Estimates, from a fitted model

Columns: ML-estimated volume per atom [Å^3]; ML-estimated melting point [K]; ML-estimated modulus of elasticity [GPa]
RbV3Cu5O13 (rubidium vanadium copper oxide) (space group P-1) 12.50 1300 90
Ba2GaO2Se2Ti2 20.0 1800 100
GdB0.95Si0.05Au4 17.13 1400 90
Sn2Cl 28.7 580 34
Ba4Cl2F2H7KO2 17.95 970 39
Sn7Ir20 15.31 1900 250
ClH7OSi3Sn 15.68 390 19
SmFeGe2 (samarium iron germanide) 18.34 1500 120
Fe2MoO6 (iron molybdenum oxide) 10.97 1400 180
LuMn2O4 (lutetium manganese oxide) 11.78 1900 160
BiSe2 (bismuth selenide) 27.4 930 37
K3AgO (potassium silver oxide) 30.5 760 24
Ge5H6O4IS2Br 18.18 530 22
AgSSmTe 25.8 1400 61
Cl8NSSb 27.1 310 12
intermetallic Y3In2Sn3Rh9 17.81 1700 160
Au2Ag4S3 19.78 890 29
Tl0.9Li0.1Sb4F13 16.84 600 29
Fe2Te3SO2F12 16.01 630 29
K2NaAgF6 (potassium sodium silver fluoride) 15.26 860 48
Er5Cu3Rh3Ge4 (erbium copper rhodium germanide) 17.96 1600 140
MnNGe 12.30 1300 180
BH8C5O5 9.20 400 19
EuPd0.8Pt3.2Sb12 (europium palladium platinum antimonide) 25.2 1100 90
Na6Zn3N4O12 (space group P-1) 13.36 710 38
Ag5ClSe2 21.3 960 31
Br2CaH6N2 13.62 660 31
Cl8H8Li5Nb2Se5 17.97 580 26
NdNb3O9 (neodymium niobium oxide) 12.77 1900 180
Tb2MgCoS6 19.74 1500 90
F6K2Mn2O4S 14.36 830 43
PrFe2ClO4 14.18 1600 110